Predictions of a model fitted to DFT for real and hypothetical materials (not calculations):

crystal; symmetry; functional; static dielectric constant
CdInAsTe; R3m; ML-r²SCAN and r²SCAN+rVV10; 13.8
Au4Sc8La18O45; I4/m, tetragonal; ML-r²SCAN; 24.2